# Learned estimates of DFT results for known or invented materials (not simulated directly)

With ML-r2SCAN, of the electrons alone, at long wavelengths, we obtain for BaSn4(PO4)6 (space group R-3) an optical birefringence of 0.012.
Calculations on ZnCdSe2 (space group P-4m2) with ML-HSE06 yield an optical birefringence of 0.010.
With ML-r²SCAN, we obtain for Mg4Zn2Se3O3 (space group Cm) an optical birefringence of 0.084.
With ML-r²SCAN, we obtain for Sr5Si9 (space group Pnma) an optical birefringence of 0.057.
Calculations on Mg2Cr(GeO3)(AsO4) (space group P21) with ML-HSE06, on the structure from r2SCAN+U, of the electrons alone, at long wavelengths yield an optical birefringence of 0.051.
With ML-HSE06, we obtain for Sr2GaNbO6 (space group I4/m) an optical birefringence of 0.006.
With ML-r²SCAN, we obtain for Tb3RbGeS7 (space group P63) an optical birefringence of 0.019.
With ML-r2SCAN, of the electrons alone, at long wavelengths, we obtain for AgLuF4 (space group I41/a) an optical birefringence of 0.020.
With ML-r2SCANh, of the electrons alone, at long wavelengths, we obtain for Rb2BaSc2Pd2O8 (space group P21/m) an optical birefringence of 0.445.
Calculations on SiPt9Pb6O26 (space group Pnma) with ML-r2SCAN and r2SCAN+rVV10 yield an optical birefringence of 0.115.
With ML-HSE06, we obtain for Ag5Hf2F13 (space group P1) an optical birefringence of 0.027.
With ML-r²SCAN, we obtain for SrAs2O6 (space group P-31m) an optical birefringence of 0.140.